Values estimated by a neural network for materials that may not exist (not first-principles results)

With ML-r2SCAN, we obtain for the SiGe(110)–ScSn2 interface an interfacial energy γ of 0.4 J/m2. With ML-r2SCAN, we obtain for the ZnO(0001)–TiCr2 interface an interfacial energy γ of -2.7 J/m2. Calculations on the GaN(000-1)–Na interface with ML-r2SCAN yield an interfacial energy γ of 1.4 J/m2. Calculations on MoPt2Si3 on GaAs(110) with ML-r2SCAN yield an interfacial energy γ of 0.9 J/m2. With ML-r2SCAN, we obtain for HfSn on Si(111) an interfacial energy γ of 0.3 J/m2. Calculations on ZrPt3 on diamond(001) with ML-r2SCAN yield an interfacial energy γ of 4.5 J/m2. With ML-r2SCAN, we obtain for Cu2Sb on BP(001) an interfacial energy γ of 1.0 J/m2. With ML-r2SCAN, we obtain for the c-BN(001)–Pt3Pb interface an interfacial energy γ of 4.2 J/m2.